trigonal Sr8Bi7O24 (strontium bismuth oxide) (space group P-3m1); ML-r2SCAN, from the Fermi surface; average Drude plasma frequency: 2.18 eV
tetragonal LaYGa6 intermetallic (space group P4/mmm); ML-DFT (r2SCAN); plasma frequency ω_p: 6.01 eV
hexagonal MnCr intermetallic (space group P63/mmc); ML-DFT (r2SCAN); plasma frequency ω_p: 3.03 eV
trigonal Y3CaTe3I2 (space group P3m1); ML-r2SCAN+rVV10; plasma frequency ω_p: 2.68 eV
rhombohedral Th4AuRu2Zn intermetallic (space group R-3m); ML-DFT (r2SCAN); plasma frequency ω_p: 3.93 eV
hexagonal AcMg6Au4 intermetallic (space group P-6m2); ML-DFT (r2SCAN); plasma frequency ω_p: 4.55 eV
orthorhombic HfTiZr4 intermetallic (space group Cmmm); ML-DFT (r2SCAN); plasma frequency ω_p: 3.82 eV
monoclinic La6CoSe5 (lanthanum cobalt selenide) (space group C2/m); ML-r2SCAN+rVV10; plasma frequency ω_p: 1.44 eV
Zr3Co8Al (space group P3m1); ML-DFT (r2SCAN); plasma frequency ω_p: 2.28 eV
hexagonal Pb2InSnO6 (lead indium tin oxide) (space group P-6m2); ML-DFT (r2SCAN); plasma frequency ω_p: 1.89 eV
FeNi2Pd6 (space group Fmmm); ML-DFT (r2SCAN); plasma frequency ω_p: 6.01 eV
tetragonal La2Hg4ZnGe3 (lanthanum mercury zinc germanide) (space group P-4m2); ML-DFT (r2SCAN); plasma frequency ω_p: 2.64 eV
trigonal Au14Co8Zn6Al6Ca3 (space group P3); ML-DFT (r2SCAN); plasma frequency ω_p: 2.94 eV
cubic Cu7Ag7Se8 (copper silver selenide) (space group Im-3); ML-DFT (r2SCAN); plasma frequency ω_p: 2.02 eV
trigonal La2PdAg3Al2 intermetallic (space group P3m1); ML-DFT (r2SCAN); plasma frequency ω_p: 3.99 eV
tetragonal ZnAl6U3Li5Ge (space group I4mm); ML-DFT (r2SCAN); plasma frequency ω_p: 1.98 eV